Estimated by a model fitted to DFT

Crystal	Space group	System	Theory	Remark	Result
molybdenite (MoS2)	P63/mmc	La on Mo's site next to La on Mo's site	estimated HSE06	shallow levels aren't counted	transition level for +1/0 relative to the VBM 0.11 eV
zinc-blende ZnSe	-	nearest-neighbor pair of a H interstitial and Nb replacing a Zn atom	ML-estimated HSE06	shallow levels aren't counted	ε(+2/0) above the valence band maximum 1.11 eV
wurtzite AlN	-	Ag_Al-C_Al complex	ML-HSE06	shallow levels aren't counted	thermodynamic charge transition level (+2/+1) from the valence band 0.2 eV
wurtzite ZnO	P63mc	Ti replacing a Zn atom paired with a Zn interstitial	ML-HSE06	shallow levels aren't counted	thermodynamic +3/+2 level above the valence band 1.72 eV
zinc-blende GaP	F-43m	one Ti atom in place of a host Ga atom and N substituting for P on neighbouring sites	ML-predicted HSE06	shallow levels aren't counted	location of ε(0/-1) above the valence band edge 1.74 eV
crystalline InGaZnO4, with Ga and Zn ordered in rows	-	vacant Zn site next to Sr substituting for In	surrogate HSE06	shallow levels aren't counted	E(0/-3) − E_VBM 1.65 eV
wurtzite BeO	-	indium on the beryllium site paired with a lanthanum atom occupying a beryllium site	estimated HSE06	shallow levels aren't counted	transition level above valence band (+2/0) 6.46 eV
3C-SiC	-	Pt_Si-H_i pair	ML-HSE06	shallow levels aren't counted	ε(+1/0) referenced to the valence band edge 0.46 eV